Learned estimates of DFT results for possibly hypothetical materials:

At the ML-r²SCAN+rVV10, without spin-orbit coupling, averaged at 300 K, over all directions level, orthorhombic BiInS (Pnma, #62) shows a direction-averaged hole mass of 0.5 m0.

According to ML-r²SCAN+rVV10, CrAgSeS (Iba2) has a hole mass of 0.8 m0.

At the ML-r²SCAN level, CsVSe2 (P-1) shows a hole mass of 7 m0.

At the ML-r²SCAN level, monoclinic Li$_2$CdZrF$_8$ (C2, #5) shows a hole mass of 9 m0.

At the ML-r²SCAN+U level, orthorhombic RbNa$_2$CrO$_4$ (Fmm2, #42) shows a hole mass of 13 m0.

At the ML-r²SCAN+rVV10 level, monoclinic AgInO(AsO$_4$) (C2/m, #12) shows a hole mass of 4 m0.

At the ML-r²SCAN+rVV10 level, Cs1 La1 Mg1 Se3 (Cmcm, orthorhombic) shows a hole mass of 1.7 m0.

At the ML-r²SCAN level, orthorhombic Lu$_3$NbO$_7$ (Pmn2$_1$, #31) shows a hole mass of 2.6 m0.

At the ML-r²SCAN+rVV10 level, monoclinic RaBa(O$_2$)$_2$ (C2/m, #12) shows a hole mass of 2.6 m0.

According to ML-r²SCAN, orthorhombic Po(PO$_4$)Cl (Pbcn, #60) has a hole mass of 2.6 m0.

According to ML-r²SCAN+rVV10, ZnAsS2Br (P21/m) has a hole mass of 0.8 m0.

According to ML-r²SCAN+rVV10, Li4CdCuPb2Br12 (No. 146) has a hole mass of 2.6 m0.